Learned estimates of DFT results.

| Compound | Functional | Remark | VBM of BiScO3 relative to LaAl0.25Sc0.75O3 [eV] |
|---|---|---|---|
| BiScO3/LaAl0.25Sc0.75O3 on Sr0.5Ca0.5Zr0.75Ti0.25O3(001) | an ML model of a dielectric-dependent hybrid+SOC | this method failed a lab check | 0.9 |